PtBa₃ (Cmmm, orthorhombic)
functional: ML-r²SCAN
imaginary permittivity ε″ at 633 nm: 8.4

Ir₂Sn₃Ni₃Re₄Zn₆Zr₉ (C2/m, monoclinic)
functional: ML-r²SCAN
imaginary permittivity ε″ at 633 nm: 23.3

Pa₂Zn (I4/mcm, tetragonal)
functional: ML-r²SCAN
imaginary permittivity ε″ at 633 nm: 31.9

Au₂PdIn (Cmmm, orthorhombic)
functional: ML-r²SCAN
imaginary permittivity ε″ at 633 nm: 12.7